Estimates, from a fitted model

Columns: ML-estimated fundamental band gap [eV]; ML-estimated heat of formation [eV/atom]; ML-estimated coefficient of thermal conductivity [W/m·K]; ML-estimated electronic permittivity; ML-estimated mean atomic volume [Å³]
Cl3H2KO9 7.97 -0.50 1.3 2.41 14.15
Na2P3HC3O3 3.45 -0.80 2.0 3.17 15.87
sodium yttrium cobalt selenide (Na13YCo2Se10) 1.94 -1.19 1.3 4.19 24.8
RbSbSe4Sr 1.82 -1.07 0.74 5.4 32.4
rubidium zirconium thallium sulfide (RbZrTlS3) 1.79 -1.43 0.74 6.1 27.3
LaYAs2O8 5.53 -2.70 4.6 3.49 13.32
LiAs0.7Ta0.3O3 4.49 -2.17 2.5 3.12 12.11
MgO6SeSi 5.45 -2.09 6.2 2.99 10.39
Hg4I3N2 [Pbca] 1.77 0.04 0.79 6.7 27.6
RbHSeS0.75O3.25 [P1] 4.22 -1.39 0.8 2.76 16.76
Zn(BrO3)2 4.87 -0.36 1.7 3.30 14.84
copper indium gallium selenide (CuIn0.8Ga0.2Se2) 1.10 -0.53 3.4 8.1 23.8
Al4HgP4S 2.05 -0.71 4.9 7.6 21.1
rubidium gallium telluride (RbGaTe2) 1.70 -0.83 1.2 5.8 35.5
Ba2As1.2Sb0.8O5 3.04 -2.35 1.3 3.84 18.27
sodium silver indium sulfide (Na0.95Ag0.05In3S5) 2.24 -0.88 1.7 6.4 21.6
LiPRb2S4 [Fddd] 3.63 -1.19 0.9 3.46 26.9
tin niobium oxide (Sn5Nb4O15) 2.46 -2.25 1.9 6.1 14.61
As2CrKO7 2.88 -1.83 3.2 3.09 13.73
C2HfN2O2 [C2/m] 3.83 -1.29 4.4 3.33 14.82
zinc mercury selenide (Zn0.06Hg0.94Se) 0.51 -0.25 1.0 11.0 27.9
Ba2MgS3 3.62 -2.17 1.4 4.61 27.5
Na2Ca2Cr3O23 2.32 -1.30 1.9 3.14 15.33
Ga2CoSe4 1.86 -0.65 3.5 7.1 23.3
GeBi2Te3.2O0.8 [R-3m] 0.42 -0.41 0.64 30.0 27.9
strontium barium oxide (Sr0.7Ba0.3O) 4.87 -2.99 2.8 3.59 18.19
H2Zn3S4 3.88 -0.68 2.6 4.32 18.47
MnMgLu2O6 2.37 -3.17 2.7 4.56 10.80
holmium(III) selenide 2.01 -2.10 2.0 6.8 27.1
rubidium lithium aluminum chloride (Rb0.1Li0.9AlCl4) 7.33 -1.97 1.0 2.43 25.8
cesium niobium iron sulfide (Cs14Nb2FeS13) 2.10 -1.38 0.60 3.69 36.7
GaSb0.31As0.69 0.89 -0.34 12 12.3 24.3